amorphous ZrO2 with a largely disordered Zr3Au metal gate by ML-r2SCAN (remark: a learned potential made the glass; this method failed a lab check) => effective work function (EWF) 3.65 eV
Ag(111) on Al2SiO5(001) (andalusite structure) by ML-r²SCAN+rVV10 with HSE06 band edges => φBn 3.62 eV